# ML estimates for materials that may not exist (not calculations)

ML-PBEsol run on rhombohedral Hf3Cu2Zn7 [R-3m] finished: predicted band gap = 0.0 eV